MgSi2B2O8 (Pnma, #62); ML-r²SCAN; CBM effective mass: 0.5 m_0
monolayer phosphorene on AuAl2(111); ML-r2SCAN+rVV10 with HSE06 band edges (remark: this method failed a lab check); n-type barrier height: 0.4 eV
Y2TiO5 (Pnma); ML-r²SCAN; CBM effective mass: 2.6 m_0
junction between InAs0.0625P0.9375 and InAs0.625P0.375, (001) orientation, at the in-plane lattice constant of GaAs; ML-HSE06 with spin–orbit coupling (remark: this method failed a lab check); ΔE_c (InAs0.625P0.375 relative to InAs0.0625P0.9375): -0.2 eV
RhZn8Si7In16 (I-4, #82); ML-GGA-PBEsol; shear modulus: 22 GPa
InAs0.3125P0.6875/GaAs0.3125Sb0.6875 on InP(001); ML-HSE06 with spin–orbit coupling (remark: this method failed a lab check); ΔE_c (GaAs0.3125Sb0.6875 relative to InAs0.3125P0.6875): 0.4 eV
Rh3Ta electrode on Al2O3, with 4.5 O/nm² at the interface; ML-r²SCAN (remark: a learned potential made the glass); W_sep (unrelaxed): 2.5 J/m2
tetragonal HfSiO4(110) with an orthorhombic Cu3Sn(021) overlayer; ML-r2SCAN+rVV10 (remark: this method failed a lab check); work of separation: 0.6 J/m2
CdZnS2 (P-4m2), (112) surface; ML-r2SCAN+rVV10; E_vac − E_VBM: 6.3 eV
Ag2MgO2 (Ibam, #72); ML-r²SCAN; hole effective mass m_p*: 1.2 m_0
Mg2HgO3 (C2/m, #12); ML-DD-r2SCANH with spin-orbit coupling; estimated band-gap energy: 3.3 eV
AgCuHgSiS4 (I-4, #82), substitutional Er on the Hg site (Er_{Hg}); ML-DD-RSH-CAM (remark: further charges may be stable; 4f levels left out); (1+/0) CTL above the VBM: 1.9 eV
Fe4RuW5N7 (C2/c, #15); ML-r²SCAN; shear modulus: 152 GPa
Ag2Mo2O7 (P-1), (10-4) surface, from the bulk band edges; ML-HSE; E_vac − E_VBM: 7.4 eV
Ta7V7WPoO40 (C2/m, #12); ML-HSE; high-frequency dielectric constant: 4.2
Sr2Ge (Pnma, #62), native Sr interstitial (Sr_{i}); ML-HSE (remark: further charges may be stable); (1+/0) CTL above the VBM: 0.8 eV